# Approximate values from a learned model for known or invented materials

Compound; Method; Remark; Work of adhesion (at most twice the metal's surface energy) [J/m²]
Tl(0001)–Ni₂Si(101) interface; ML-r2SCAN+rVV10; this method failed a lab check; 0.9
Na(110)–LaOBr(001) interface; ML-r2SCAN+rVV10; this method failed a lab check; 0.23